Within ML-HSE06, BaHgZrSe4 (space group Ama2) is found to have an estimated band gap of 2.33 eV.

Within ML-r2SCAN, the LaAl3Ge3(11-20) surface (space group R-3) is found to have an electron work function of 4.04 eV.

Within an ML model of a dielectric-dependent hybrid + spin-orbit coupling, the interface of β-Ga2O3 with β-Ga0.5Al1.5O3 on β-Ga2O3(−201) (remark: this method failed a lab check) is found to have a band offset CBM(second layer) − CBM(first layer) of 1.21 eV.

Within ML-r2SCANh, a neutral Se monovacancy (VSe) in Na3LiW4Cr2Se8 (space group P-1) (in the selenium-rich limit) is found to have an E_f of 3.46 eV.

LiZnAlTeO6 (space group Pna2_1) was studied in ML-r2SCAN (remark: without LO-TO splitting), where its maximum zone-center phonon frequency (no LO-TO splitting) equals 849 cm-1.

Within ML-r2SCAN, amorphous Ir72B19Si9 (remark: a learned potential made the glass) is found to have a ΔE_form of -0.13 eV per atom.

HfPdBi2 (space group P4/nmm) was studied in ML-HSE06, where its estimated band gap equals 0.00 eV.

Within ML-HSE06 + spin-orbit coupling, the interface of Ga0.625In0.375As with Al0.4375Ga0.5625As0.0625Sb0.9375 on In0.25Al0.75As(001) (remark: this method failed a lab check) is found to have a band offset CBM(second layer) − CBM(first layer) of 0.70 eV.

Within ML-HSE06, on the structure from r2SCAN+rVV10, Ba3GeSe5 (space group I4/mcm) is found to have an ε∞ (HSE06) of 5.83.

Within ML-r2SCAN+rVV10, KInAg3P3Se14 (space group P-1) is found to have a shear modulus μ of 9.0 GPa.

Within ML-r2SCAN, amorphous In0.71Sc0.29O1.5 (remark: a learned potential made the glass) is found to have a static relative permittivity of 17.2.

TiMoRhPt (space group I-4m2) was studied in ML-r2SCAN, where its ωp equals 5.76 eV.